# Neural-network predictions (not first-principles results)

| Compound | Method | Remark | Valence band lineup (AlAs₀.₉₃₇₅P₀.₀₆₂₅ measured from In₀.₂₅Ga₀.₇₅P) [eV] |
|---|---|---|---|
| AlP₀.₀₆₂₅As₀.₉₃₇₅/Ga₀.₇₅In₀.₂₅P heterojunction, strained to GaAs (110) | ML-HSE06 + spin-orbit coupling | this method failed a lab check | -0.18 |